Machine-learning estimates, not calculations

Within ML-predicted r2SCAN+rVV10, orthorhombic CaPtO3(010) deposited on orthorhombic RuAs2(010) is found to have a work of separation of 1.1 J/m^2.

Within ML-predicted r2SCAN+rVV10, orthorhombic TaNi3(100) deposited on tetragonal TaRu(101) is found to have a work of separation of 5.1 J/m^2.